Al₃VZn₃Ga (space group P3̄) | ML-r²SCAN | largest spin moment within a sphere 1.53 μB
Zr₄FeNi₃ (space group P4/mmm) | ML-r²SCAN | largest spin moment within a sphere 1.73 μB
SnMnPO₄ (space group P1̄) | ML-r2SCAN+U | largest spin moment within a sphere 4.13 μB
Pb₂Fe₇O₁₈ (space group P1̄) | ML-r2SCAN+U | largest spin moment within a sphere 3.55 μB
KLiNpSe₃ (space group Cmcm) | ML-r2SCAN+rVV10 | largest spin moment within a sphere 3.07 μB
Co₃InSn₂ (space group P6/mmm) | ML-r²SCAN | largest spin moment within a sphere 1.24 μB
K₂MoH₆IrO₉ (space group P2₁) | ML-r2SCAN+rVV10 | largest spin moment within a sphere 0.46 μB
MnRu₂ClC (space group C2/m) | ML-r²SCAN | largest spin moment within a sphere 3.63 μB
MgNiAlF₆ (space group P3̄1c) | ML-r2SCAN+U | largest spin moment within a sphere 1.64 μB
Cs₂ReI₆ (space group C222) | ML-r2SCAN+rVV10 | largest spin moment within a sphere 2.17 μB
Ra3Fe2O5I2 (space group I4/mmm) | ML-r2SCAN+U+rVV10 | largest spin moment within a sphere 3.79 μB
Gd₂SnS₅ (space group Pbam) | ML-r²SCAN | largest spin moment within a sphere 7.05 μB
Mg₂MoO₄ (space group Immm) | ML-r2SCAN+U | largest spin moment within a sphere 1.06 μB
V₃Co₂Ga₂ (space group R3̄m) | ML-r²SCAN | largest spin moment within a sphere 1.16 μB
Mg₄GdO(BO₃)₃ (space group Cm) | ML-r²SCAN | largest spin moment within a sphere 6.89 μB
Sr₂LaFe₄OsO₁₃ (space group Cmcm) | ML-r2SCAN+U | largest spin moment within a sphere 3.94 μB
Pu2Cu2Sn (space group P4/mbm) | ML-r²SCAN | largest spin moment within a sphere 5.04 μB
BaSrMg₂Co₂F₁₄ (space group Pnma) | ML-r2SCAN+U | largest spin moment within a sphere 3.07 μB
Hf6NiPt2 (space group P-62m) | ML-r²SCAN | largest spin moment within a sphere 0.11 μB
FePt₂Ir₉ (space group P4/mmm) | ML-r²SCAN | largest spin moment within a sphere 3.27 μB
Fe₅ZrPt₄ (space group Pmmm) | ML-r²SCAN | largest spin moment within a sphere 3.07 μB
Be3Mn4Zr3O12S (space group P-43n) | ML-r2SCAN+U | largest spin moment within a sphere 4.12 μB
Ba3VCo2F12 (space group P21/m) | ML-r²SCAN | largest spin moment within a sphere 2.59 μB
YW2MoO8 (space group P2/c) | ML-r2SCAN+U | largest spin moment within a sphere 1.76 μB
LaCo₃Rh₃As₄ (space group P6̄m2) | ML-r²SCAN | largest spin moment within a sphere 1.24 μB
FeCo₆Sn₅ (space group Cmmm) | ML-r²SCAN | largest spin moment within a sphere 3.15 μB
Ho₁₅Ti₁₀Ir₉Pt₆ (space group P6₃/mcm) | ML-r²SCAN (remark: 4f moments left out) | largest spin moment within a sphere 0.34 μB
CaCoLiAs₂ (space group Cmmm) | ML-r²SCAN | largest spin moment within a sphere 1.29 μB
V₂Cr₆Mn (space group C2/m) | ML-r²SCAN | largest spin moment within a sphere 2.73 μB
Sr₄ZnMo₃Os₂O₁₅ (space group P3̄m1) | ML-r2SCAN+U | largest spin moment within a sphere 1.22 μB
ZnNi2F6 (space group Ibam) | ML-r2SCAN+U | largest spin moment within a sphere 1.79 μB
KLa9Ir4O24 (space group Cmme) | ML-r²SCAN | largest spin moment within a sphere 0.81 μB